Estimates, from a fitted model

# ML-estimated band-gap energy [eV]; ML-estimated Debye temperature Θ_D [K]; ML-estimated bulk modulus [GPa]; ML-estimated enthalpy of formation [eV atom⁻¹]; ML-estimated Young modulus [GPa]
CrFeBiSeCl7 1.73, 181, 20.8, -1.1, 27
ScInSe1.5Te1.5 (space group Cmc21, #36) 1.03, 184, 31.0, -1.1, 42
BaRbB5O9 4.28, 355, 36.7, -2.8, 55
Al2FeS4 1.93, 366, 59, -1.2, 78
CsGdSe2 3.07, 195, 37.1, -2.0, 53
Cu2.09Zn1.06Si0.76Sn0.19Se4 1.78, 265, 70, -0.51, 74
Cs3NbSe8 1.62, 136, 16.8, -0.9, 20
Cd0.9Bi0.1O 2.51, 312, 133, -1.3, 110
Rb0.98C0.02I (space group Fm-3m, #225) 5.54, 106, 11.4, -1.6, 13
NaSr4Al5Se12 3.24, 221, 33.2, -1.6, 44
BaInCuTe3 1.14, 170, 31.2, -0.9, 44
NdCaAsO 1.81, 326, 78, -2.5, 110
Tl2GdGaTe4 0.88, 142, 24.5, -0.77, 35
Yb2ZrSe5 0.97, 217, 66, -1.8, 73
Sn0.9Ge0.1Se 0.84, 190, 34.4, -0.43, 43
P2HfO7 7.00, 485, 100, -3.0, 140